Estimated by a model fitted to DFT

ML-predicted r2SCAN+rVV10 gives R-3m CuGaO2(01-12) on I-42d AgGaSe2(101) an interfacial work of separation of 0.87 J m-2. ML-predicted r2SCAN+rVV10 predicts that a TiO$_{2}$(110) [P4$_{2}$/mnm]/half-Heusler HoNiSb(110) junction has an interfacial work of separation of 1.54 J m-2.